# Neural-network predictions for real and hypothetical materials (not simulated directly)

We ran ML-r²SCAN+rVV10 on Cu(001) bonded to LaOCl(001) (remark: this method failed a lab check) and found that its interfacial work of separation is 0.49 J m⁻².
When Zn(0001) on Mo2B(101) (CuAl2 structure) is calculated with ML-r²SCAN+rVV10 (remark: this method failed a lab check), the interfacial work of separation is 3.14 J m⁻².
We ran ML-r²SCAN+rVV10 on V(110) bonded to WO$_3$(001) (remark: this method failed a lab check) and found that its interfacial work of separation is 3.16 J m⁻².
We ran ML-r²SCAN+rVV10 on Na(110) bonded to MgGa$_2$O$_4$(001) (remark: this method failed a lab check) and found that its interfacial work of separation is 0.62 J m⁻².
We ran ML-r²SCAN+rVV10 on TiAl(101) on HfSi2(111) (C49 structure) (remark: this method failed a lab check) and found that its interfacial work of separation is 3.01 J m⁻².
When Tl(0001) bonded to TaSi$_2$(0001) is calculated with ML-r²SCAN+rVV10 (remark: this method failed a lab check), the interfacial work of separation is 1.49 J m⁻².
When Rh(111) bonded to PbWO$_4$(101) is calculated with ML-r²SCAN+rVV10 (remark: this method failed a lab check), the interfacial work of separation is 0.87 J m⁻².
We ran ML-r²SCAN+rVV10 on Sn(100) bonded to Ta-terminated Ta$_2$B(001) (remark: this method failed a lab check) and found that its interfacial work of separation is 3.18 J m⁻².
When Au(001) bonded to ZnGa$_2$O$_4$(001) is calculated with ML-r²SCAN+rVV10 (remark: this method failed a lab check), the interfacial work of separation is 0.99 J m⁻².
We ran ML-r²SCAN+rVV10 on Re(0001) bonded to PtCoO$_2$(01$\bar{1}$2) (remark: this method failed a lab check) and found that its interfacial work of separation is 3.03 J m⁻².
When Fe(110) bonded to Ta$_2$Si(112) is calculated with ML-r²SCAN+rVV10 (remark: this method failed a lab check), the interfacial work of separation is 4.33 J m⁻².
We ran ML-r²SCAN+rVV10 on Pd(001) on ZnTiO3(0001) (ilmenite structure) (remark: this method failed a lab check) and found that its interfacial work of separation is 1.31 J m⁻².
We ran ML-r²SCAN+rVV10 on Be(0001) bonded to Co-terminated CoSi(111) (remark: this method failed a lab check) and found that its interfacial work of separation is 3.01 J m⁻².
When Cu$_3$Au(111) bonded to B-terminated Ta$_2$B(001) is calculated with ML-r²SCAN+rVV10 (remark: this method failed a lab check), the interfacial work of separation is 3.50 J m⁻².
We ran ML-r²SCAN+rVV10 on Pd(111) on ZrC(110) (rock salt structure) (remark: this method failed a lab check) and found that its interfacial work of separation is 4.42 J m⁻².
When CoAl(110) bonded to MgCO$_3$(10$\bar{1}$4) is calculated with ML-r²SCAN+rVV10 (remark: this method failed a lab check), the interfacial work of separation is 0.44 J m⁻².
When Pt(111) bonded to MoB$_2$(01$\bar{1}$2) is calculated with ML-r²SCAN+rVV10 (remark: this method failed a lab check), the interfacial work of separation is 4.16 J m⁻².
When Mg(0001) bonded to Pb-terminated PbTiO$_3$(100) is calculated with ML-r²SCAN+rVV10 (remark: this method failed a lab check), the interfacial work of separation is 0.60 J m⁻².
When Ir(111) bonded to ReO$_3$(110) is calculated with ML-r²SCAN+rVV10 (remark: this method failed a lab check), the interfacial work of separation is 0.79 J m⁻².
We ran ML-r²SCAN+rVV10 on Fe(110) on LiTaO3(11−20) (lithium niobate structure) (remark: this method failed a lab check) and found that its interfacial work of separation is 1.90 J m⁻².
When Au(001) bonded to Al-terminated AlB$_2$(0001) is calculated with ML-r²SCAN+rVV10 (remark: this method failed a lab check), the interfacial work of separation is 2.77 J m⁻².
We ran ML-r²SCAN+rVV10 on Ag(001) bonded to IrSi(010) (remark: this method failed a lab check) and found that its interfacial work of separation is 2.50 J m⁻².
We ran ML-r²SCAN+rVV10 on Cu3Au(111) on YVO4(100) (zircon structure) (remark: this method failed a lab check) and found that its interfacial work of separation is 0.67 J m⁻².
We ran ML-r²SCAN+rVV10 on Zn(0001) bonded to OsB$_2$(210) (remark: this method failed a lab check) and found that its interfacial work of separation is 2.02 J m⁻².